These calculated values have been blurred a little, so none is exact

compound & system & method & binding energy of the complex (> 0 is attractive) for neutral defects [eV] \\
\hline
ferroelectric orthorhombic hafnia & Al incorporated on the Hf sublattice neighboring F incorporated on the O sublattice (Al_Hf–F_O) & approximate HSE06 & 5.28 \\